{"formula": "GaAs0.125Sb0.875/In0.875Al0.125P heterojunction on a (001) In0.625Ga0.375P substrate", "xc": "ML-HSE06+SOC", "remark": "this method failed a lab check", "hole barrier from the first layer into the second [eV]": 1.39}